Estimated by a model fitted to DFT

Within ML-predicted r2SCAN, vacancy-mediated As_O (V_O partner), q = -1 in HfO2 (polar orthorhombic) is found to have a migration energy of 3.09 eV. Within estimated HSE06, Fe on Ga's site next to Li on Ga's site in In0.5Ga0.5As, with In and Ga in alternate (001) planes (the real alloy is mostly random) is found to have a pair binding energy at total charge -1 of 0.21 eV. Zr atom at an interstitial site in the +4 charge state in rhombohedral LiTaO3 was studied in estimated r2SCAN, where its migration enthalpy equals 3.48 eV. A complex of Si replacing a La atom and a C atom at an interstitial site in hexagonal La2O3 was studied in ML-estimated HSE06, where its binding energy associated with Si_La(+1) + C_i(-2) → Si_La–C_i(-1) equals 1.85 eV. Within ML-HSE06, Al on B's site next to Nb on B's site in h-BN (P63/mmc) (remark: shallow levels aren't counted) is found to have a ε(+1/0) above the valence band maximum of 2.68 eV. Within estimated HSE06, a complex of Sc in place of one Zr atom and an extra, interstitial O atom in monoclinic ZrO2 (remark: shallow levels aren't counted) is found to have a thermodynamic -1/-3 level above the valence band of 2.68 eV. Within ML-predicted DFT (r2SCAN), diffusion of interstitial vanadium in zincblende CdTe (3+ charge state) is found to have a migration barrier of 1.05 eV. Within ML-predicted HSE06, a nearest-neighbor pair of substitutional La on the Zn sublattice and Ag on the Zn site in zinc-blende ZnS (F-43m) is found to have a binding energy (positive if they attract) (Ag_Zn(-1) + La_Zn(+1) → Ag_Zn–La_Zn(0)) of 0.44 eV. Within ML-estimated HSE06, Re at a site normally held by Zr as a nearest neighbour of S on the O sublattice in HfZrO4 (Pc) (an ordered alloy) (remark: shallow levels aren't counted) is found to have a E(+3/+2) − E_VBM of 2.61 eV. A complex of the Ga-on-In substitution and a single Se atom replacing P at nearest-neighbour separation in zinc-blende InP was studied in ML-predicted HSE06, where its binding energy (positive if they attract) (Ga_In(0) + Se_P(+1) → Ga_In–Se_P(+1)) equals -0.01 eV. Within estimated HSE06, the first-neighbour pair formed by the Sn_Al substitutional defect and the Cr interstitial in alpha-Al2O3 is found to have an association energy for Sn_Al(0) + Cr_i(0) → Sn_Al–Cr_i(0) of 1.27 eV. A La_Al substitution paired with N at an As site in zinc-blende AlAs (F-43m) was studied in estimated HSE06, where its association energy for La_Al(0) + N_As(0) → La_Al–N_As(0) equals 0.75 eV. Interstitial vanadium diffusion in ZnO (q=+4) was studied in ML-HSE06, where its migration barrier equals 1.42 eV. The nearest-neighbour pair of substitutional In on the Si site and a single S atom replacing C in 4H-SiC was studied in estimated HSE06 (remark: shallow levels aren't counted), where its transition level above valence band (+1/0) equals 2.99 eV. Within ML-HSE06, interstitial C next to interstitial K in wurtzite AlN (P63mc) is found to have a binding energy (positive if they attract) (between neutral defects) of 3.3 eV. Within estimated HSE06, B on Mo's site next to P on S's site in 2H-MoS2 (remark: shallow levels aren't counted) is found to have a location of ε(0/-1) above the valence band edge of 0.31 eV. Within surrogate HSE06, Cd on W's site next to Y on W's site in 2H-WS2 (P63/mmc) (remark: shallow levels aren't counted) is found to have a -1/-2 level, VBM-referenced of 0.83 eV. The first-neighbour pair formed by a single O interstitial and the Te_O substitutional defect in cubic Y2O3 (Ia-3) was studied in ML-estimated HSE06, where its E_B (neutral) equals 2.29 eV. One P atom in place of a host Si atom and Re substituting for Si side by side in β-Si3N4 was studied in surrogate HSE06 (remark: shallow levels aren't counted), where its transition level for -1/-2 relative to the VBM equals 4.51 eV. Mg on Be's site next to Si on O's site in wurtzite BeO was studied in ML-predicted HSE06, where its reaction energy gain for Mg_Be(0) + Si_O(+4) → Mg_Be–Si_O(+4) equals 1.56 eV. Within surrogate HSE06, a nearest-neighbor pair of a Mn atom at an interstitial site and Zn at a Si site in HfSiO4 (I41/amd) (remark: shallow levels aren't counted) is found to have a transition level above valence band (+3/+2) of 0.81 eV. Migration of the vanadium interstitial in rhombohedral lanthanum aluminate (triply positive) was studied in ML-predicted HSE, where its migration barrier equals 2.15 eV. Within ML-estimated HSE06, a complex of the O vacancy and one Be atom in place of a host Ti atom at nearest-neighbour separation in anatase TiO2 is found to have a binding energy when E_F lies at the conduction band's bottom of 0.93 eV. Within ML-predicted HSE06, a Mg_Ga substitution next to Na substituting for Ga in zinc-blende GaSb is found to have a binding energy (attraction positive) for Mg_Ga(-1) + Na_Ga(0) + h⁺ → Mg_Ga–Na_Ga(0) of 0.25 eV.